# A fitted model's guesses for known or invented materials (not calculations)

Compound & Symmetry & Theory & Bulk modulus [GPa] \\
\hline
GeSO4F2 & P21/c, No. 14 & ML-r²SCAN+rVV10 & 48.3 \\
W14H18Ag2Br4N2 & P-4n2, No. 118 & ML-r²SCAN+rVV10 & 52 \\
intermetallic SrBaHg2Sn4 & P321, No. 150 & ML-r2SCAN & 38.4 \\
intermetallic ZrNbTi4 & F-43m, No. 216 & ML-PBEsol & 123 \\
Sr5IrPd4 & P4/mmm & ML-r2SCAN & 50.2 \\
Ni2GePd6Pt3 & P2/m & ML-r2SCAN & 198 \\
intermetallic CoZn2In & P-421m, No. 113 & ML-r2SCAN & 97 \\
Ti3Pt2Zn & Pmma & ML-PBEsol & 176 \\